Estimated by a model fitted to DFT

Within ML-HSE06, N on O's site next to Sn on Hf's site in polar orthorhombic HfO2 (remark: shallow levels aren't counted) is found to have a CBM-referenced depth of ε(+1/-1) of 4.18 eV.